Estimates from a network trained on simulations for materials that may not exist.

1. Cs<sub>2</sub>VF<sub>4</sub> in I4/mmm: ML-r2SCAN+U shifted to the HSE06 gap direct absorption coefficient at 589 nm 0.0 per μm
2. SrZn(SO<sub>4</sub>)<sub>2</sub> in P-3m1: ML-r2SCAN + spin-orbit coupling conduction-electron spin splitting 0.0 meV
3. LaCoP2 in P4/nmm: ML-r2SCAN+rVV10 total magnetic moment per atom 0.001 μB/atom
4. Sn4Pd3Hg in I4/mmm: ML-r2SCAN meta-GGA C<sub>abs</sub>/V of a small sphere in water (700–1350 nm) 3.08 μm²/μm³
5. Rh<sub>2</sub>WTl in P1: ML-r2SCAN meta-GGA Poisson's ratio σ 0.340
6. Hf2CrCu in Imm2: ML-r2SCAN meta-GGA unsigned degree of spin polarisation at E<sub>F</sub> 0.4 %
7. zinc metasilicate in R-3, neutral vacancy on the O sublattice, O-rich: ML-r2SCAN meta-GGA unrelaxed formation energy E<sub>f</sub> 6.4 eV
8. Ti<sub>3</sub>CTe<sub>3</sub> in P2<sub>1</sub>/m: ML-r2SCAN meta-GGA imaginary part of the dielectric constant due to interband transitions at 1 eV 20.1
9. MgCu<sub>3</sub>Zn<sub>3</sub> in P6<sub>3</sub>/m: ML-r2SCAN meta-GGA N(E<sub>F</sub>) 0.272 per eV per atom
10. Cs<sub>3</sub>Ca<sub>3</sub>AlP<sub>4</sub> in P6<sub>3</sub>mc: ML-HSE06 hybrid DFT sub-gap reflectivity R 0.172
11. CrYbF<sub>6</sub> in R-3, at 300 K: ML-r2SCAN+U wavenumber below which vibrational modes carry 90% of the heat current 166 1/cm
12. Mg<sub>4</sub>Ag<sub>2</sub>Sn<sub>2</sub>Ir in Pmmm: ML-r2SCAN meta-GGA largest intraband plasma frequency 6.40 eV